Values estimated by a neural network for real and hypothetical materials (not calculations).

ML-r2SCAN+rVV10 with HSE06 band edges run on PrOAt (space group P4/nmm), At vacancy (remark: further charges may be stable; 4f levels left out) finished: transition level above valence band (0/-1) = 3.60 eV
ML-r2SCAN with HSE06 band edges run on Zr2SiO6 (space group P-1), Al on Si's site (remark: further charges may be stable) finished: transition level above valence band (0/-1) = 1.08 eV